ML-DFT-r2SCAN predicts that Y(HF)(BF4)2F (P21/m, #11) has an electron effective mass m* of 3.1 m₀. ML-r2SCAN+rVV10 gives Li2Co(OH)6·2H2O (P21/c) an electron effective mass m* of 23.9 m₀. ML-r2SCAN+rVV10 gives K2Cu2USe4 (C2/m, #12) an electron effective mass m* of 5.8 m₀. ML-r2SCAN+rVV10 gives YInTe3 (C2/m, #12) an electron effective mass m* of 0.41 m₀. ML-r2SCAN+U predicts that MgSeO4 (F-43m, #216) has an electron effective mass m* of 0.63 m₀. ML-r2SCAN+U gives HfW3(AsO4)6 (P1, #1) an electron effective mass m* of 4.7 m₀. ML-r2SCAN+rVV10 gives N18Al16 (C2/c) an electron effective mass m* of 2.09 m₀. ML-DFT-r2SCAN gives Ba2Nb2O7 (Cmc21, #36) an electron effective mass m* of 1.44 m₀. ML-DFT-r2SCAN gives CaAl2C2 (P63/mmc, #194) an electron effective mass m* of 0.40 m₀. ML-r2SCAN+rVV10 gives Ge5H4AgN2Se6Re (P21/c, #14) an electron effective mass m* of 0.85 m₀. ML-r2SCAN+U gives Cs4CoMo2O10 (P-3m1, #164) an electron effective mass m* of 40 m₀. ML-r2SCAN+rVV10 predicts that C12H20CoLa6O8Os2 (C2/m, #12) has an electron effective mass m* of 11.9 m₀. ML-r2SCAN+rVV10 predicts that NaAlSe2 (C2/c) has an electron effective mass m* of 0.251 m₀. ML-DFT-r2SCAN predicts that Sr2VO4F (Pmmn, #59) has an electron effective mass m* of 5.5 m₀. ML-DFT-r2SCAN predicts that CaZn5P4 (P-3m1, #164) has an electron effective mass m* of 0.39 m₀. ML-r2SCAN+rVV10 predicts that KCeAgSe3 (P21/m, #11) has an electron effective mass m* of 39 m₀.